Surrogate-model predictions

- HZO (Pc), defect pair of strontium replacing hafnium and a vacancy on the hafnium sublattice, ordered alloy: surrogate hybrid DFT (HSE06) (remark: shallow levels aren't counted) charge-state transition level (0/2-) referenced to the VBM 1.5 eV
- hafnium oxide (Pca21), defect pair of arsenic replacing hafnium and tantalum replacing hafnium: surrogate hybrid DFT (HSE06) E_bind for As_Hf′′′ + Ta_Hf′′′′′ → (As_Hf-Ta_Hf)′′′′′′′′ (> 0 is attractive) -0.94 eV
- 4H-silicon carbide (P63mc), defect pair of silver replacing silicon and nitrogen in an interstitial position: ML-predicted hybrid DFT (HSE06) E_bind for Ag_Si′′ + N_i′ → (Ag_Si-N_i)′′′ (> 0 is attractive) 0.25 eV
- aluminum nitride, defect pair of arsenic replacing aluminum and zirconium replacing aluminum: ML-predicted hybrid DFT (HSE06) (remark: shallow levels aren't counted) charge-state transition level (3+/+) referenced to the VBM 2.39 eV
- corundum (alumina), defect pair of beryllium replacing aluminum and tin replacing aluminum: ML-hybrid DFT (HSE06) E_bind for neutral pair from neutral constituents (> 0 is attractive) 5.53 eV
- beta-gallium oxide, defect pair of boron replacing gallium and sodium replacing gallium: ML-predicted hybrid DFT (HSE06) (remark: shallow levels aren't counted) charge-state transition level (+/0) referenced to the VBM 0.72 eV
- gallium nitride, defect pair of phosphorus replacing nitrogen and strontium replacing gallium: estimated hybrid DFT (HSE06) E_bind for P_N^• + Sr_Ga^• + 2 h⁺ → (P_N-Sr_Ga)^•••• (> 0 is attractive) 1.91 eV
- monoclinic zirconia (P21/c), defect pair of niobium replacing zirconium and zinc replacing zirconium: ML-predicted hybrid DFT (HSE06) (remark: shallow levels aren't counted) charge-state transition level (2-/3-) referenced to the VBM 4.82 eV
- wurtzite ZnO (P63mc), interstitial F next to interstitial Li: ML-estimated hybrid DFT (HSE06) (remark: shallow levels aren't counted) charge-state transition level (+/0) referenced to the VBM 0.15 eV
- InGaZnO4 (P2/m), Be on Zn's site next to P on O's site, an ordered alloy: estimated hybrid DFT (HSE06) (remark: shallow levels aren't counted) charge-state transition level (0/-) referenced to the VBM 2.27 eV
- ZrSiO4 (I41/amd), C migration by the interstitial mechanism, zircon-type, charge -2: ML-estimated DFT (r2SCAN) migration barrier 1.29 eV
- germanium, defect pair of magnesium at a substitutional site and the germanium self-interstitial: ML-estimated hybrid DFT (HSE06) E_bind for Mg_Ge′′ + Ge_i^•• → (Mg_Ge-Ge_i)^× (> 0 is attractive) 2.01 eV
- silicon, manganese interstitial migration, charge state +2: ML-DFT (r2SCAN) migration barrier 0.85 eV
- cubic diamond (carbon), defect pair of yttrium at a substitutional site and copper in an interstitial position: ML-predicted hybrid DFT (HSE06) E_bind for Y_C′ + Cu_i^× → (Y_C-Cu_i)′ (> 0 is attractive) 1.26 eV
- disilicon dinitride oxide (Cmc21), defect pair of zirconium replacing silicon and chlorine in an interstitial position: estimated hybrid DFT (HSE06) (remark: shallow levels aren't counted) charge-state transition level (+/0) referenced to the VBM 2.19 eV
- rhombohedral LaAlO3 (R-3c), Si on Al's site next to Sr on Al's site: ML-predicted hybrid DFT (HSE06) E_bind for p-type limit, E_F = E_v (> 0 is attractive) -0.09 eV
- cuprite (cuprous oxide), defect pair of titanium replacing copper and cobalt in an interstitial position: surrogate hybrid DFT (HSE06) (remark: shallow levels aren't counted) charge-state transition level (2+/+) referenced to the VBM 0.82 eV
- zinc-blende SiGe, defect pair of oxygen replacing silicon and oxygen in an interstitial position, ordered alloy: estimated hybrid DFT (HSE06) (remark: shallow levels aren't counted) charge-state transition level (0/-) referenced to the VBM 0.99 eV